Machine-learning estimates, not calculations

Q: What does ML-predicted r2SCAN give for Hf interstitial migration in fluorite-type CaF2 [Fm-3m] (charge state +4)?
A: The migration barrier is 2.89 eV.

Task: estimate the surrogate HSE06 result for the (S_O–Be_i) defect complex in ferroelectric orthorhombic HfO2.
Answer: E_bind for neutral defects (isolated defects minus complex) 0.43 eV

Task: estimate the ML-estimated r2SCAN result for Cr migration by the interstitial mechanism in Y3Al5O12 [Ia-3d] (garnet, charge +1).
Answer: migration barrier 0.57 eV

Q: What does ML-predicted HSE06 give for Be on Al's site next to interstitial Ni in α-Al2O3 [R-3c] (remark: shallow levels aren't counted)?
A: The (+3/+2) charge transition level below the CBM is 7.78 eV.

Task: estimate the ML-predicted HSE06 result for the (Mo_Al–Vac_La) defect complex in rhombohedral perovskite LaAlO3.
Answer: E_bind for neutral defects (isolated defects minus complex) 9.16 eV

Q: What does ML-predicted HSE06 give for the (Cu_In–Ge_In) defect complex in bixbyite In2O3 [Ia-3] (remark: shallow levels aren't counted)?
A: The (0/-1) charge transition level above the VBM is 1.52 eV.

Task: estimate the ML-HSE06 result for the (K_Sn–S_O) defect complex in rutile SnO2.
Answer: E_bind for Fermi energy at the valence band edge (isolated defects minus complex) 3.63 eV

Q: What does ML-estimated HSE06 give for vanadium interstitial migration in zinc blende GaP [F-43m] (charge state +2)?
A: The migration barrier is 1.5 eV.

Task: estimate the ML-HSE06 result for C on O's site next to Zn on O's site in wurtzite ZnO [P63mc].
Answer: E_bind for C_O^× + Zn_O^•••• ⇌ (C_O-Zn_O)^•••• (isolated defects minus complex) 1.67 eV

Q: What does surrogate HSE06 give for the (Na_Ga–Vac_Ga) defect complex in zinc blende GaSb [F-43m]?
A: The E_bind for neutral defects (isolated defects minus complex) is 1.04 eV.

Q: What does estimated HSE06 give for the (Cd_Ga–Fe_i) defect complex in β-Ga2O3 [C2/m]?
A: The E_bind for Cd_Ga′ + Fe_i^•• ⇌ (Cd_Ga-Fe_i)^• (isolated defects minus complex) is 1.11 eV.

Q: What does estimated HSE06 give for the (Ca_Al–Vac_Al) defect complex in cubic AlAs?
A: The E_bind for Ca_Al′ + Vac_Al′′ ⇌ (Ca_Al-Vac_Al)′′′ (isolated defects minus complex) is -0.17 eV.